Estimates for ideal, clean interfaces

| Compound | Method | Remark | Interface separation energy [J m⁻²] |
|---|---|---|---|
| Fm-3m YP(100) on I4/mcm TiSb2(110) | estimated r2SCAN+rVV10 | - | 1 |
| YGe(111) (Cmcm)/Y2C(0001) (R-3m) junction | estimated r2SCAN+rVV10 | - | 2 |
| Ti2InN(0001) (P6_3/mmc)/PdCu3(100) (Pm-3m) junction | estimated r2SCAN+rVV10 | - | 4.8 |
| WS2(0001) (P6_3/mmc)/BaTe3(101) (P-42_1m) junction | estimated r2SCAN+rVV10 | - | 0.3 |
| LuMg(110) (Pm-3m)/Al2O3(100) (C2/m) junction | estimated r2SCAN+rVV10 | this method failed a lab check: work of separation | 0.8 |
| Na(111) (Im-3m)/Mg(0001) (P6_3/mmc) junction | estimated r2SCAN+rVV10 | - | 0.7 |
| KF(100) (Fm-3m)/DyCl3(001) (Cmcm) junction | estimated r2SCAN+rVV10 | - | 0.1 |
| Pm-3m LuMg(111) on Im-3m W(111) | estimated r2SCAN+rVV10 | - | 3.8 |